Approximate values: calculated results with some random noise added.

The approximate PBE0 result for the (0/-1) level relative to the valence band maximum of a hafnium-for-silicon substitution complexed with an aluminum-for-silicon substitution in alpha-quartz silica is 2.15 eV.
In the approximate r2SCAN description of a hafnium-for-aluminum substitution complexed with a fluorine-for-oxygen substitution in rhombohedral lanthanum aluminate, the E_rel (lowest found at r = 4.14 Å, q = +2, zero at the nearest pair) is about -0.54 eV.
For a PbZr0.25Ti0.75O3/Ba0.5Ca0.5Hf0.75Ti0.25O3 heterostructure, pseudomorphic on PbZr0.25Ti0.75O3(001), the valence band step from the second layer to the first layer expected from approximate dielectric-dependent hybrid with spin–orbit coupling is 1.3 eV.
According to approximate r2SCAN, the migration barrier along [0 1 0] for La(i) diffusion in β-gallium oxide (+3 charge state) (remark: r2SCAN's barrier changed by +0.32 eV from the smaller supercell to the larger, so it may not be converged in the cell's size; In r2SCAN a form with the displaced host atom further from the guest, or the host further rearranged, lies up to 0.8 eV below the lowest compact form; The r2SCAN search in 90 sites also met a path whose top is at only about 1.1 eV) equals 1.71 eV.
[approximate HSE06 with spin–orbit coupling] The conduction band step from the first layer to the second layer for an AlAsSb (87.5% Sb)/gallium antimonide heterostructure, pseudomorphic on InAs(001) is -0.3 eV.
Next is Ga migration by the vacancy mechanism in Ir (Fm-3m, fcc, on Ir's site, paired with a vacancy of Ir), where approximate r2SCAN puts the formation energy of a vacancy at about 0.97 eV.
The diffusion barrier in the (0 1 0) plane (upper limit) that approximate r2SCAN assigns to He(i) diffusion in polar orthorhombic hafnium oxide (neutral) is 1.90 eV.
With approximate r2SCAN, the three-dimensional migration energy for Cl(i) diffusion in zinc-blende gallium arsenide (-1 charge state) is about 0.80 eV.
